Machine-learning estimates, not calculations

formula; symmetry; case; method; result
4H-SiC; P63mc; interstitial Cl next to interstitial H; ML-HSE06; energy lowering upon pairing, Cl_i(-1) + H_i(-1) → Cl_i–H_i(-2) 0.09 eV
beta-Si3N4; P63/m; N interstitial and O at an interstitial site on neighbouring sites; ML-estimated HSE06; binding energy in the neutral charge state 1.85 eV
rutile TiO2; -; substitutional gallium on the titanium sublattice next to a Li_Ti substitution; estimated HSE06; binding energy for Ga_Ti(0) + Li_Ti(-1) → Ga_Ti–Li_Ti(-1) 0.45 eV
HfZrO4; Pc; Zr_O-K_i pair, an ordered alloy; estimated HSE06; charge-neutral pair binding energy 1.24 eV
α-Al2O3; -; first-neighbour pair formed by Cd on the Al sublattice and interstitial O; ML-HSE06; binding energy with the Fermi level at the conduction band's bottom -0.39 eV
zinc-blende InP; -; one Al atom in place of a host In atom with substitutional N on the P site as its nearest neighbour; estimated HSE06; binding energy evaluated at the conduction band's bottom 0 eV
β-Ga2O3; C2/m; first-neighbour pair formed by the Br-on-O substitution and C substituting for O; surrogate HSE06; energy released by the reaction Br_O(+1) + C_O(0) → Br_O–C_O(+1) 0.28 eV
bixbyite Y2O3; -; nearest-neighbour configuration of an extra N atom between lattice sites and the Zn_Y substitutional defect; ML-estimated HSE06; neutral-state association energy 2.7 eV
rutile SnO2; -; single Ti atom replacing Sn directly beside Mn at a site normally held by Sn; ML-estimated HSE06; reaction energy gain for Mn_Sn(0) + Ti_Sn(0) → Mn_Sn–Ti_Sn(0) 0.18 eV
monoclinic HfO2; -; complex of aluminum in place of one hafnium atom and boron substituting for hafnium; ML-predicted HSE06; charge-conserving binding energy for Al_Hf(-1) + B_Hf(-2) → Al_Hf–B_Hf(-3) -0.01 eV
alpha-GaN; -; Cu at an interstitial site and Mn occupying one Ga site on neighbouring sites; ML-estimated HSE06; fixed-charge binding energy (q = +1) 0.84 eV
diamond cubic Si; Fd-3m; interstitial Na in the first coordination shell of the N-on-Si substitution; ML-estimated HSE06; binding energy when E_F lies at mid-gap 0.8 eV